These calculated values have been blurred a little, so none is exact

We ran approximate HSE06 on Ti(i)(+2) in GaAs (zinc-blende, unpaired electrons: 2) and found that its migration barrier (in all three dimensions) is 2.14 eV.
We ran approximate r2SCAN on Na interstitial in charge state +1 in BN [P63/mmc] (hexagonal) and found that its energy barrier for diffusion (excluding formation) (within the (0 0 1) plane) is 0.42 eV.
We ran approximate HSE06 on a complex of substitutional Al on the Zr sublattice and a Mg atom occupying a Zr site in monoclinic ZrO2 (remark: the host may rearrange around Al_Zr–Mg_Zr(+2); the host may rearrange around Al_Zr–Mg_Zr(+1)) and found that its thermodynamic charge transition level (+2/+1) from the valence band is 0.68 eV.
When the V_O-V_Si complex in α-quartz SiO2 is calculated with approximate HSE06 (remark: a lower state of v_O–v_Si(+2) may be missing; v_O–v_Si(+2) may not be converged), the energy lowering upon pairing, v_O(+2) + v_Si(0) → v_O–v_Si(+2) is 3.84 eV.
When silicon in place of one hafnium atom next to an oxygen atom at an interstitial site in monoclinic HfO2 is calculated with approximate HSE06, the neutral-state association energy is 1.1 eV.
We ran approximate HSE06 on the nearest-neighbour configuration of Zn substituting for In and Mg on the In sublattice in zinc-blende InP and found that its binding energy (positive if they attract) (Fermi level at mid-gap) is -0.16 eV.
We ran approximate HSE06 on W(i), q = +6 in Ga2O3 [C2/m] (β-phase) (remark: r2SCAN's barrier changed by +0.30 eV from the smaller supercell to the larger, so it may not be converged in the cell's size; The r2SCAN search in 90 sites also met a path whose top is at only about 1.7 eV) and found that its migration barrier (along [0 1 0]) is 2.38 eV.
When vacancy-assisted F on O sites (with V_O) with charge +3 in GeO2 (rutile) is calculated with approximate HSE06 (remark: The guest and the vacancy have formal charges of one sign, so they may repel, and be kept together only by the definition), the migration enthalpy (along [0 0 1]) is 2.25 eV.